Machine-learning estimates, not calculations

Q: What does ML-HSE06 give for a pair made of F replacing O and Li replacing Sn in romarchite (tin(II) oxide)?
A: The E$_b$ (($\mathrm{F_{O}}$-$\mathrm{Li_{Sn}}$)[0] formed from $\mathrm{F_{O}}$[1+] + $\mathrm{Li_{Sn}}$[1-], isolated defects minus complex) is 0.51 eV.

Q: What does surrogate HSE06 give for a pair made of In replacing Ga and Ni replacing Ga in gallium mononitride (GaN)?
A: The E$_b$ (($\mathrm{In_{Ga}}$-$\mathrm{Ni_{Ga}}$)[1-] formed from $\mathrm{In_{Ga}}$[0] + $\mathrm{Ni_{Ga}}$[1-], isolated defects minus complex) is -0.02 eV.

Q: What does ML-predicted HSE06 give for Fe on B's site next to Ga on N's site in h-BN (space group P63/mmc)?
A: The E$_b$ (neutral pair from neutral constituents, isolated defects minus complex) is 2.33 eV.

Task: estimate the ML-HSE06 result for a pair made of F replacing O and interstitial K in baddeleyite-type hafnium dioxide.
Answer: E$_b$ (($\mathrm{F_{O}}$-$\mathrm{K_{i}}$)[2+] formed from $\mathrm{F_{O}}$[1+] + $\mathrm{K_{i}}$[1+], isolated defects minus complex) -0.14 eV

Q: What does ML-HSE06 give for a pair made of Ga replacing Cu and N replacing O in dicopper oxide (Cu$_2$O) (space group Pn$\bar{3}$m, #224)?
A: The E$_b$ (($\mathrm{Ga_{Cu}}$-$\mathrm{N_{O}}$)[0] formed from $\mathrm{Ga_{Cu}}$[1+] + $\mathrm{N_{O}}$[1-], isolated defects minus complex) is 1.05 eV.

Q: What does estimated HSE06 give for a pair made of Hf replacing Mg and a missing O atom in magnesium monoxide (MgO)?
A: The E$_b$ (Fermi energy at mid-gap, isolated defects minus complex) is -0.33 eV.

Q: What does ML-HSE06 give for a pair made of N at a substitutional site and Pt at a substitutional site in carbon (C) (space group Fd$\bar{3}$m, #227)?
A: The E$_b$ (Fermi energy at the valence band edge, isolated defects minus complex) is 0.65 eV.

Q: What does ML-estimated HSE06 give for Hf on Si's site next to Sc on Si's site in beta-Si3N4 (space group P63/m)?
A: The E$_b$ (neutral pair from neutral constituents, isolated defects minus complex) is 0.16 eV.

Task: estimate the ML-estimated HSE06 result for a pair made of C replacing O and interstitial K in theta-aluminium oxide.
Answer: E$_b$ (($\mathrm{C_{O}}$-$\mathrm{K_{i}}$)[1-] formed from $\mathrm{C_{O}}$[2-] + $\mathrm{K_{i}}$[1+], isolated defects minus complex) 1.89 eV

Task: estimate the surrogate HSE06 result for a pair made of K replacing Al and interstitial Cu in aluminium arsenide (AlAs).
Answer: E$_b$ (Fermi energy at the valence band edge, isolated defects minus complex) 0.1 eV

Q: What does surrogate HSE06 give for a pair made of Be replacing Sc and interstitial Ni in cubic scandium(III) oxide (space group Ia$\bar{3}$, #206)?
A: The E$_b$ (($\mathrm{Be_{Sc}}$-$\mathrm{Ni_{i}}$)[3+] formed from $\mathrm{Be_{Sc}}$[1+] + $\mathrm{Ni_{i}}$[2+], isolated defects minus complex) is 1.4 eV.

Q: What does estimated HSE06 give for a pair made of Si replacing Ga and W replacing Ga in gallium monoarsenide (GaAs)?
A: The E$_b$ (($\mathrm{Si_{Ga}}$-$\mathrm{W_{Ga}}$)[1+] formed from $\mathrm{Si_{Ga}}$[1+] + $\mathrm{W_{Ga}}$[0], isolated defects minus complex) is 0.07 eV.